Predictions of a model fitted to DFT (not calculations)

Sr₃SiO₅ (space group Pbcm, #57), (011) facet, from the bulk band edges by ML-HSE06 => ionization potential 5.18 eV
Cs₅K₆Tl₃HgBr₁₆ (space group Cm, #8), (22-1) facet, from the bulk band edges by ML-r2SCAN+rVV10 => ionization potential 5.49 eV
Ca7Sc2O10 (space group P-1), (011) surface, from the bulk band edges by ML-HSE06 => ionization potential 5.14 eV
KBa₃MgBi₃ (space group Ibam, #72), (100) facet, from the bulk band edges by ML-HSE06 => ionization potential 3.11 eV